the As2Te3(001)/HfS3(001) heterointerface was studied in ML-r2SCAN+rVV10 with HSE06 band edges, where its valence band offset (As2Te3 relative to HfS3) equals 1.6 eV.
the SiO2(001) (P41212)/BiSe2(100) heterointerface was studied in ML-r2SCAN+rVV10 with HSE06 band edges, where its valence band offset (SiO2 relative to BiSe2) equals -3.5 eV.
Fm-3m MgS(100) on Pnma CsPbBr3(010), fit 2 was studied in ML-r2SCAN+rVV10 with HSE06 band edges, where its valence band offset (MgS relative to CsPbBr3) equals -0.3 eV.
Within ML-r2SCAN+rVV10 with HSE06 band edges, I4/mmm Ba4As2O(001) on Fm-3m PrN(100) (remark: 4f levels left out) is found to have a valence band offset (Ba4As2O relative to PrN) of 0.1 eV.
Fm-3m PbSe(111) on F-43m BeSe(100) was studied in ML-r2SCAN+rVV10 with HSE06 band edges, where its valence band offset (PbSe relative to BeSe) equals 0.9 eV.
Within ML-r2SCAN+rVV10 with HSE06 band edges, the NaCl(110)/AlSb(110) heterointerface is found to have a valence band offset (NaCl relative to AlSb) of -4.7 eV.
Within ML-r2SCAN+rVV10 with HSE06 band edges, the LaScO3(001)/MgTe(10-10) heterointerface is found to have a valence band offset (LaScO3 relative to MgTe) of -2.0 eV.
the Mg2Si(110)/AlAs(110) heterointerface was studied in ML-r2SCAN+rVV10 with HSE06 band edges, where its valence band offset (Mg2Si relative to AlAs) equals 0.9 eV.